Surrogate-model predictions

Calculations on CaPdF6(01-12) on silver gallium sulfide (103) with surrogate r2SCAN+rVV10 yield a work of separation per unit area of 0.52 J/m^2.
With surrogate r2SCAN+rVV10, we obtain for trititanium aluminide (10-10) on Bi2GeTe4(0001) (remark: this method failed a lab check: work of separation) a work of separation per unit area of 2.17 J/m^2.
With surrogate r2SCAN+rVV10, we obtain for rhenium(0001) on potassium selenide (111) (remark: this method failed a lab check: work of separation) a work of separation per unit area of 0.58 J/m^2.
With surrogate r2SCAN+rVV10, we obtain for zirconium silicon sulfide (001) on potassium tetrachloroplatinate (201) (remark: this method failed a lab check: work of separation) a work of separation per unit area of 0.28 J/m^2.
With surrogate r2SCAN+rVV10, we obtain for lutetium(10-10) on terbium monotelluride (100) a work of separation per unit area of 1.57 J/m^2.
Calculations on niobium tetratelluride (100) on AgCd2GaS4(100) with surrogate r2SCAN+rVV10 (remark: this method failed a lab check: work of separation) yield a work of separation per unit area of 0.48 J/m^2.
Calculations on CaZn2As2(10-11) on magnesium cyanamide (01-12) with surrogate r2SCAN+rVV10 yield a work of separation per unit area of 0.43 J/m^2.
With surrogate r2SCAN+rVV10, we obtain for AgMg(110) on TaC(110) (rock salt structure) (remark: this method has passed no lab check, and failed one on pairs that react) an interface separation energy of 2.82 J/m^2.
Calculations on holmium arsenide (100) on bismuth oxyfluoride (001) with surrogate r2SCAN+rVV10 (remark: this method failed a lab check: work of separation) yield a work of separation per unit area of 0.88 J/m^2.
With surrogate r2SCAN+rVV10, we obtain for nickel(001) in contact with zirconium monosilicide (210) (remark: this method has passed no lab check, and failed one on pairs that react) an interface separation energy of 3.98 J/m^2.
With surrogate r2SCAN+rVV10, we obtain for Im-3m Fe(111) on R-3 Ba2BiSbO6(10-14) (remark: this method failed a lab check: work of separation) a work of separation per unit area of 1.79 J/m^2.
Calculations on Zr5Al3C(0001) on KInTe2(100) with surrogate r2SCAN+rVV10 (remark: this method failed a lab check: work of separation) yield a work of separation per unit area of 1.43 J/m^2.
With surrogate r2SCAN+rVV10, we obtain for yttrium orthovanadate (100) on tetragonal hafnium oxide (101) a work of separation per unit area of 1.38 J/m^2.
With surrogate r2SCAN+rVV10, we obtain for tantalum carbide (100) on magnesium hydride (100) (remark: this method failed a lab check: work of separation) a work of separation per unit area of 1.58 J/m^2.
With surrogate r2SCAN+rVV10, we obtain for HgIn(10-14) on nickel(II) sulfide (11-20) a work of separation per unit area of 1.31 J/m^2.
With surrogate r2SCAN+rVV10, we obtain for BiAlO3(11-20) on barium fluoride (110) a work of separation per unit area of 0.79 J/m^2.
With surrogate r2SCAN+rVV10, we obtain for gallium selenide (0001) [P63/mmc] on sodium iodide (100) a work of separation per unit area of 0.19 J/m^2.
With surrogate r2SCAN+rVV10, we obtain for NbRh3(111) on rhombohedral alumina(0001) (remark: this method failed a lab check: work of separation) a work of separation per unit area of 2.15 J/m^2.
Calculations on SrAg5(0001) on lithium selenide (111) with surrogate r2SCAN+rVV10 (remark: this method failed a lab check: work of separation) yield a work of separation per unit area of 0.54 J/m^2.
Calculations on P42/mnm TaO2(101) on I4/mcm CuAl2(101) with surrogate r2SCAN+rVV10 yield a work of separation per unit area of 1.48 J/m^2.
With surrogate r2SCAN+rVV10, we obtain for Pm-3m ScAl3(100) on F-43m ZnSe(110) (remark: this method failed a lab check: work of separation) a work of separation per unit area of 1.06 J/m^2.
Calculations on cobalt monosilicide (110) on cubic gallium nitride (100) with surrogate r2SCAN+rVV10 (remark: this method failed a lab check: work of separation) yield a work of separation per unit area of 3.81 J/m^2.
With surrogate r2SCAN+rVV10, we obtain for Fm-3m Co2FeAl(111) on I-42d AgInS2(101) (remark: this method failed a lab check: work of separation) a work of separation per unit area of 2.55 J/m^2.
With surrogate r2SCAN+rVV10, we obtain for titanium(10-10) on Ag2ZnSiS4(010) (remark: this method failed a lab check: work of separation) a work of separation per unit area of 2.5 J/m^2.